CoGa5(BO3)6 (P321) by ML-r2SCAN meta-GGA => shear elastic modulus 123 GPa
Zn₃GaPd₅Au₂ (Pm) by ML-r2SCAN meta-GGA => predicted energy gap 0.00 eV